# ML estimates for possibly hypothetical materials (not first-principles results)

Calculations on LiSbSe2 (C2/c) with ML-r2SCAN+rVV10 yield a net magnetic moment μ of 0.00 μ_B/atom. Calculations on Bi2AlMg2S4Cl5 (R3m) with ML-r²SCAN yield a r2SCAN gap without SOC of 2.3 eV. Calculations on FrLi2SbSe3S (P21/c) with ML-r2SCAN+rVV10 yield a predicted E_g (with SOC) of 1.9 eV. With ML-r2SCAN + SOC, we obtain for Y3CaSi2B5O17 (P21/c) a band gap E_g including spin-orbit coupling (r2SCAN) of 6.1 eV. Calculations on CoInNb (P2) with ML-r²SCAN yield an average volume per atom of 17 Å3/atom. Calculations on BaSi3 (I4/mmm) with ML-r²SCAN yield an atomization energy per atom of 4.2 eV per atom. Calculations on Ba2Ga2SeS (R3m) with ML-r2SCAN+D4 yield a density ρ of 4.9 g/cm^3. With ML-r2SCAN+U, we obtain for CoFrRb2F6 (R32) a second-order elastic constant C11 of 49 GPa. With ML-r²SCAN, we obtain for MnSb14Pd4Pt7 (I4/mmm) a mean interband ε″ (800–2500 nm) of 43. With ML-r²SCAN, we obtain for Pd10AgCrMn4 (P4mm) a Fermi velocity v_F (rms) of 4.3 ×10⁵ m/s. Calculations on CeLiCsO3 (Cmcm) with ML-r²SCAN yield a conduction-band polaron binding energy of 315 meV. With ML-HSE06 + SOC, we obtain for the InxGa1−xAs (x = 0.75)–In0.3125Al0.6875As0.875P0.125 heterointerface, strained to In0.25Al0.75As (001) a predicted band gap of In0.3125Al0.6875As0.875P0.125 of 1.9 eV. Calculations on In2Te2O (I41md) with ML-r2SCAN+rVV10 and r2SCAN yield a conduction-band polaron binding energy of 16 meV. Calculations on W3GdBaCsO12 (C2) with ML-r²SCAN yield a density ρ of 7.0 g/cm^3. Calculations on TiPN3 (P21) with ML-r²SCAN yield a total IR intensity of 12273 km/mol. Calculations on Sn6Zr10CeGe2 (P1) with ML-r²SCAN yield a spectral reflectance R(λ) at 650 nm of 50 %.